Properties predicted by machine learning for possibly hypothetical materials

We ran ML-HSE06+SOC on the interface of GaAs with AlGaAs (Al content 68.75%), pseudomorphic on In0.2325Ga0.7675As(001) (remark: this method failed a lab check) and found that its electron barrier from the first layer into the second is 0.4 eV.
When the interface of HgCdTe (Hg content 50%) with InSb, pseudomorphic on CdTe(001) is calculated with ML-HSE06+SOC (remark: this method failed a lab check), the electron barrier from the first layer into the second is 0.1 eV.
We ran ML-HSE06+SOC on In0.1875Ga0.8125As0.25Sb0.75/Al0.0625Ga0.9375Sb on GaSb(001) (remark: this method failed a lab check) and found that its electron barrier from the first layer into the second is 0.4 eV.
When the interface of AlGaSb (Al content 75%) with Al0.8125Ga0.1875As0.8125Sb0.1875, pseudomorphic on InP(110) is calculated with ML-HSE06+SOC (remark: this method failed a lab check), the electron barrier from the first layer into the second is 0.1 eV.
We ran ML-HSE06+SOC on the interface of GaAs with InAlP (In content 31.25%), pseudomorphic on InP(001) (remark: this method failed a lab check) and found that its electron barrier from the first layer into the second is 0.3 eV.
When the interface of Si0.6875Ge0.25Sn0.0625 with Si0.5625Ge0.34375Sn0.09375, pseudomorphic on Ge(001) is calculated with ML-HSE06+SOC (remark: this method failed a lab check), the electron barrier from the first layer into the second is 0.2 eV.
We ran ML-HSE06+SOC on the interface of InAlP (In content 75%) with AlGaAs (Al content 68.75%), pseudomorphic on GaP0.375Sb0.625(001) (remark: this method failed a lab check) and found that its electron barrier from the first layer into the second is 0.1 eV.
We ran ML-HSE06+SOC on the interface of GaAsP (P content 12.5%) with Al0.625Ga0.375As0.6875P0.3125, pseudomorphic on InP(001) (remark: this method failed a lab check) and found that its electron barrier from the first layer into the second is 0.3 eV.
We ran ML-HSE06+SOC on the interface of InGaAs (In content 18.75%) with GaAs, pseudomorphic on AlP0.8125Sb0.1875(110) (remark: this method failed a lab check) and found that its electron barrier from the first layer into the second is 0.2 eV.
When the interface of In0.75Ga0.25As0.8125Sb0.1875 with InP, pseudomorphic on AlSb(110) is calculated with ML-HSE06+SOC (remark: this method failed a lab check), the electron barrier from the first layer into the second is 0.3 eV.
When the interface of InAlAs (In content 50%) with InAlAs (In content 68.75%), pseudomorphic on GaP0.25Sb0.75(110) is calculated with ML-HSE06+SOC (remark: this method failed a lab check), the electron barrier from the first layer into the second is -0.2 eV.
We ran ML-HSE06+SOC on the interface of In0.9375Ga0.0625As0.375P0.625 with ZnSSe (Se content 81.25%), pseudomorphic on GaAs(001) (remark: this method failed a lab check) and found that its electron barrier from the first layer into the second is 0.5 eV.